Learned estimates of DFT results for possibly hypothetical materials

an ML model of a dielectric-dependent hybrid + spin-orbit coupling run on La0.5Bi0.5LuO3/Ba0.5Ca0.5SnO3 on LaScO3(001) (remark: this method failed a lab check) finished: valence band offset of La0.5Bi0.5LuO3 with respect to Ba0.5Ca0.5SnO3 = 1.8 eV
an ML model of a dielectric-dependent hybrid + spin-orbit coupling run on interface of β-Al0.25In0.5Ga1.25O3 with β-AlxIn1−xGaO3 (x = 0.75) on β-Al0.5In0.5GaO3(001) (remark: this method failed a lab check) finished: valence band offset of β-Al0.25In0.5Ga1.25O3 with respect to β-Al0.75In0.25GaO3 = 0.1 eV
an ML model of a dielectric-dependent hybrid + spin-orbit coupling run on interface of strontium stannate with BaxSr1−xZrO3 (x = 0.5) on KNbO3(001) (remark: this method failed a lab check) finished: valence band offset of SrSnO3 with respect to Ba0.5Sr0.5ZrO3 = -0.3 eV
an ML model of a dielectric-dependent hybrid + spin-orbit coupling run on interface of β-AlInxGa1−xO3 (x = 0.25) with β-Al0.5In0.25Ga1.25O3 on β-Al1.5In0.5O3(001) (remark: this method failed a lab check) finished: valence band offset of β-AlIn0.25Ga0.75O3 with respect to β-Al0.5In0.25Ga1.25O3 = -0.2 eV
an ML model of a dielectric-dependent hybrid + spin-orbit coupling run on interface of NaxAg1−xTaO3 (x = 0.5) with calcium stannate on LaGaO3(001) (remark: this method failed a lab check) finished: valence band offset of Na0.5Ag0.5TaO3 with respect to CaSnO3 = 1.3 eV
an ML model of a dielectric-dependent hybrid + spin-orbit coupling run on β-Al0.75In0.5Ga0.75O3/β-In0.25Ga1.75O3 on β-AlGaO3(001) (remark: this method failed a lab check) finished: valence band offset of β-Al0.75In0.5Ga0.75O3 with respect to β-In0.25Ga1.75O3 = 0.1 eV
an ML model of a dielectric-dependent hybrid + spin-orbit coupling run on interface of β-AlxIn1−xGaO3 (x = 0.75) with β-Al1.5In0.25Ga0.25O3 on β-Al0.75Ga1.25O3(010) (remark: this method failed a lab check) finished: valence band offset of β-Al0.75In0.25GaO3 with respect to β-Al1.5In0.25Ga0.25O3 = 0.2 eV
an ML model of a dielectric-dependent hybrid + spin-orbit coupling run on interface of β-(AlxIn1−x)2O3 (x = 0.75) with β-Al0.5In0.25Ga1.25O3 on β-AlIn0.25Ga0.75O3(010) (remark: this method failed a lab check) finished: valence band offset of β-Al1.5In0.5O3 with respect to β-Al0.5In0.25Ga1.25O3 = -0.3 eV
an ML model of a dielectric-dependent hybrid + spin-orbit coupling run on interface of yttrium scandate with KNbxSb1−xO3 (x = 0.75) on KTaO3(001) (remark: this method failed a lab check) finished: valence band offset of YScO3 with respect to KNb0.75Sb0.25O3 = 0.1 eV
an ML model of a dielectric-dependent hybrid + spin-orbit coupling run on interface of potassium tantalate with strontium zirconate on BaHf0.5Ti0.5O3(001) (remark: this method failed a lab check) finished: valence band offset of KTaO3 with respect to SrZrO3 = 0.5 eV
an ML model of a dielectric-dependent hybrid + spin-orbit coupling run on KTa0.5Nb0.5O3/PbHf0.25Ti0.75O3 on SrTiO3(001) (remark: this method failed a lab check) finished: valence band offset of KTa0.5Nb0.5O3 with respect to PbHf0.25Ti0.75O3 = -1.2 eV
an ML model of a dielectric-dependent hybrid + spin-orbit coupling run on interface of LaGaxSc1−xO3 (x = 0.25) with NaTaxSb1−xO3 (x = 0.25) on BiScO3(001) (remark: this method failed a lab check) finished: valence band offset of LaGa0.25Sc0.75O3 with respect to NaTa0.25Sb0.75O3 = 0.4 eV
an ML model of a dielectric-dependent hybrid + spin-orbit coupling run on interface of barium stannate with sodium tantalate on Ca0.5Pb0.5Zr0.5Hf0.5O3(001) (remark: this method failed a lab check) finished: valence band offset of BaSnO3 with respect to NaTaO3 = -0.5 eV
an ML model of a dielectric-dependent hybrid + spin-orbit coupling run on interface of La0.5Bi0.5Ga0.5Sc0.5O3 with Y0.5Bi0.5Ga0.75Lu0.25O3 on KTaO3(001) (remark: this method failed a lab check) finished: valence band offset of La0.5Bi0.5Ga0.5Sc0.5O3 with respect to Y0.5Bi0.5Ga0.75Lu0.25O3 = -0.2 eV
an ML model of a dielectric-dependent hybrid + spin-orbit coupling run on interface of silver tantalate with sodium niobate on La0.5Bi0.5LuO3(001) (remark: this method failed a lab check) finished: valence band offset of AgTaO3 with respect to NaNbO3 = 0.3 eV
an ML model of a dielectric-dependent hybrid + spin-orbit coupling run on interface of BaZrxSn1−xO3 (x = 0.75) with strontium zirconate on PbZrO3(001) (remark: this method failed a lab check) finished: valence band offset of BaZr0.75Sn0.25O3 with respect to SrZrO3 = 0.1 eV
an ML model of a dielectric-dependent hybrid + spin-orbit coupling run on interface of PbZrxSn1−xO3 (x = 0.75) with BiAlxSc1−xO3 (x = 0.25) on LaAl0.25In0.75O3(001) (remark: this method failed a lab check) finished: valence band offset of PbZr0.75Sn0.25O3 with respect to BiAl0.25Sc0.75O3 = 0.0 eV
an ML model of a dielectric-dependent hybrid + spin-orbit coupling run on interface of SrxPb1−xTiO3 (x = 0.5) with KxAg1−xNbO3 (x = 0.5) on SrTiO3(001) (remark: this method failed a lab check) finished: valence band offset of Sr0.5Pb0.5TiO3 with respect to K0.5Ag0.5NbO3 = 0.6 eV
an ML model of a dielectric-dependent hybrid + spin-orbit coupling run on β-In0.25Ga1.75O3/β-Al1.5Ga0.5O3 on β-Ga2O3(001) (remark: this method failed a lab check) finished: valence band offset of β-In0.25Ga1.75O3 with respect to β-Al1.5Ga0.5O3 = 0.3 eV
an ML model of a dielectric-dependent hybrid + spin-orbit coupling run on interface of BaHfxTi1−xO3 (x = 0.75) with KTaxSb1−xO3 (x = 0.5) on SrTiO3(001) (remark: this method failed a lab check) finished: valence band offset of BaHf0.75Ti0.25O3 with respect to KTa0.5Sb0.5O3 = 0.5 eV
an ML model of a dielectric-dependent hybrid + spin-orbit coupling run on KNbO3/La0.5Y0.5ScO3 on PrScO3(001) (remark: this method failed a lab check) finished: valence band offset of KNbO3 with respect to La0.5Y0.5ScO3 = 0.3 eV
an ML model of a dielectric-dependent hybrid + spin-orbit coupling run on SrZr0.25Sn0.75O3/KTa0.75Nb0.25O3 on La0.5Y0.5Al0.25Sc0.75O3(001) (remark: this method failed a lab check) finished: valence band offset of SrZr0.25Sn0.75O3 with respect to KTa0.75Nb0.25O3 = -0.4 eV
an ML model of a dielectric-dependent hybrid + spin-orbit coupling run on interface of silver tantalate with strontium stannate on Sr0.5Pb0.5ZrO3(001) (remark: this method failed a lab check) finished: valence band offset of AgTaO3 with respect to SrSnO3 = 1.1 eV
an ML model of a dielectric-dependent hybrid + spin-orbit coupling run on interface of La0.5Bi0.5Al0.25Sc0.75O3 with BiGaxLu1−xO3 (x = 0.5) on KTaO3(001) (remark: this method failed a lab check) finished: valence band offset of La0.5Bi0.5Al0.25Sc0.75O3 with respect to BiGa0.5Lu0.5O3 = -0.1 eV